# ML estimates for materials that may not exist

Q: What does an ML model of the study of adsorption in HSE06 (starting from r2SCAN's structures) give for the F9Ga2In(03-32) surface in P321?
A: The adsorption energy of CO by HSE06 is -0.6 eV.